These calculated values have been blurred a little, so none is exact.

The approximate r²SCAN number for the (0/+2) transition level above the valence band of the complex formed by O-site F and Sc-site Si (F_O–Si_Sc) in cubic Sc₂O₃ (Ia-3, cubic) is 3.6 eV.
Approximate r²SCAN puts the (+2/+3) triple donor level above the valence band for a vacancy of Hf next to a vacancy of O in HfSiO4 (I41/amd) (remark: the host may rearrange around v_Hf–v_O(+3); v_Hf–v_O(+3) may not be converged; the host may rearrange around v_Hf–v_O(+2)) at 0.41 eV.
Estimated (0/+1) donor level above the valence band for the complex formed by Ga-site Cu and Ga-site Si (Cu_Ga–Si_Ga) in zinc-blende GaAs (remark: at or just beyond a band edge in HSE06) (approximate HSE): about 0.17 eV.
The (−2/−1) double acceptor level above the valence band for a vacancy of Al next to a vacancy of O in θ-Al2O3 (C2/m), according to approximate HSE, is 5.3 eV.
Note that the approximate r²SCAN (+1/+3) transition level above the valence band for the complex formed by N-site As and Ga-site C (As_N–C_Ga) in wurtzite GaN (P6₃mc, hexagonal) (remark: As_N–C_Ga(+1) can rearrange into a lower defect; As_N–C_Ga can rearrange into a lower defect) is -0.10 eV.
Within approximate HSE, the (+1/+2) double donor level above the valence band for the complex formed by O-site F and Ga-site Li (F_O–Li_Ga) in monoclinic Ga₂O₃ comes to about 0.93 eV.
Next is the complex formed by Y-site Ge and O-site N (Ge_Y–N_O) in cubic Y₂O₃ (Ia-3, cubic), where approximate r²SCAN puts the (0/+1) donor level above the valence band at about 1.98 eV.
As for N on O's site next to N on O's site in α-quartz SiO2 (P3221) (remark: the host may rearrange around N_O–N_O(+2)), the (+1/+2) double donor level above the valence band with approximate r²SCAN comes out at -0.3 eV.
At the approximate r²SCAN level, the (0/+2) transition level above the valence band for the complex formed by a Si-on-N antisite defect and an interstitial H atom (Si_N–Hᵢ) in beta-Si₃N₄ is 0.90 eV.
